Approximate values from a learned model (not simulated directly):

When K7NaW4O16 (C2/m) is calculated with ML-r²SCAN, the predicted energy band gap is 5.2 eV.